Note: every value here is a machine-learned estimate of the named method's result; none was calculated or measured. Some random noise has been added.

Question: For interstitial Ag held at a vacant site bordered by four Bi in substitutional positions in silicon, what is the incremental binding energy (separate cluster and interstitial minus the combined complex, all neutral) in ML-predicted HSE06? Answer: 0.6 eV.
As for the Fe interstitial held at a complex of one vacancy and one B on adjoining lattice sites in silicon, the sequential binding energy (energy with which the preformed neutral cluster holds one further neutral interstitial) with ML-predicted HSE06 comes out at 4.3 eV.
The table lists the ML-predicted HSE06 trapping energy (energy released when the neutral cluster binds one more neutral interstitial) for a cluster of four Be substituted next to a vacancy in Si (Fd-3m) after capturing interstitial Au as about 4.35 eV.
For Br at a site normally held by Si and the B-on-Ge substitution in adjacent positions in the SiGe (F-43m) lattice, the ML-predicted HSE06 complex binding energy (sum of the two neutral formation energies minus that of the neutral pair) is about 1.65 eV.
The short answer is that the ML-predicted HSE06 pair dissociation energy (energy needed to split the neutral pair into isolated neutral defects) for the 1NN complex of the Ta interstitial with interstitial Pd in SiGe, ordered as zinc blende (the real alloy is random) is about 1.0 eV.
The ML-predicted HSE06 result for the pair binding energy (energy of the isolated neutral defects minus that of the neutral pair) of Zn on the Ge sublattice and an interstitial Ni atom side by side in SiGe is 1.39 eV.
Note on a cluster of three N and one Se substituted next to a vacancy in Si (remark: all defects neutral): total vacancy-dopant binding energy with ML-predicted HSE06 is 10.5 eV.
Property: neutral-state binding energy; system: W substituting for Ge immediately neighbouring interstitial Zr in germanium; ML-predicted HSE06 value: about 2.07 eV.
Entry for a dopant-vacancy complex of composition Al2PV in germanium: ML-predicted HSE06 vacancy-dopant cluster binding energy (amount by which the neutral cluster lies below all its isolated neutral parts) = about 2.50 eV.
Checked the ML-predicted HSE06 pair binding energy (neutral charge states, negative if unbound) for the first-neighbour pair formed by S substituting for Ge and substitutional Li on the Ge site in Ge (Fd-3m) and got 2.9 eV.
